Compound & Space group & Method & Result \\
\hline
Sc12Cu5Al & Immm & ML-r2SCAN & plasma energy ħω_p 1.5 eV \\
Sr3Mg6Al12TePd3 & P4/mmm & ML-r2SCAN & plasma energy ħω_p 3.8 eV \\
CaSc4Zn5 & P4/mmm & ML-r2SCAN & plasma energy ħω_p 3.8 eV \\
CdMo2Al4 & I4/mmm & ML-r2SCAN & plasma energy ħω_p 2.9 eV \\
YbGa2 & Imma & ML-r2SCAN & plasma energy ħω_p 3.3 eV \\
Ba3RhIn2 & C2/c & ML-r2SCAN & plasma energy ħω_p 1.9 eV \\
V2Zn4AuS5 & C2 & ML-r2SCAN & plasma energy ħω_p 1.0 eV \\
Y6Cu12Sn2Pd45 & C2/m & ML-r2SCAN, from the Fermi surface & mean plasma energy ħω_p 3.0 eV \\
Mg8Al3Co6Rh & C2/m & ML-r2SCAN & plasma energy ħω_p 2.7 eV \\
Ca6Au2Ge & Fmmm & ML-r2SCAN+rVV10 & plasma energy ħω_p 3.0 eV \\
NdMnSi & P4/nmm & ML-r2SCAN & plasma energy ħω_p 1.3 eV \\
InHf4N3 & P63/mmc & ML-r2SCAN & plasma energy ħω_p 3.0 eV \\